Estimates, from a fitted model

# ML-estimated Debye temperature θ_D [K]; ML-estimated energy of formation [eV/atom]; ML-estimated linear thermal expansivity [10⁻⁶/K]
F₄H₂O₂NPtI is 166 -0.91 28.5
MnC₂Au₂ is 208 0.37 12.6
Ba₀.₆Ca₀.₄PtSi₃ is 357 -0.64 12.3
Mo₅PPd₂ is 337 -0.21 9.0
AsRuRh is 310 -0.36 10.3
BaFeAsF is 288 -1.95 16.3
SrCdTl₃ is 135 -0.28 23.3
NdMgMn4 is 301 -0.07 17.0
YbIn₂Cu is 221 -0.39 18.5
Sb4Zn2O is 210 -0.39 11.7
Cu₀.₃₇Ni₀.₆₃ [#194] is 410 -0.03 13.9
Gd2Pd2O is 227 -1.66 13.1
La2NiFe10 is 298 -0.03 10.7
SrCu₁.₇₅P₁.₉₄Si₀.₀₆ is 329 -0.67 16.7
SrAs2S6 is 234 -0.61 15.4
SrCu2SnSe4 [Ama2] is 217 -0.82 13.0